Machine-learning estimates, not calculations

We ran estimated HSE06 hybrid DFT on Ti on the Hf site complexed with I on the O site (Ti_Hf–I_O) in monoclinic hafnium dioxide and found that its binding energy (positive if they attract) (I_O(+5) + Ti_Hf(0) → I_O–Ti_Hf(+5)) is 1.33 eV.
We ran ML-predicted HSE06 hybrid DFT on P on the Si site complexed with Ge on the C site (P_Si–Ge_C) in 4H-carborundum (P63mc) and found that its binding energy (positive if they attract) (between neutral defects) is 0.46 eV.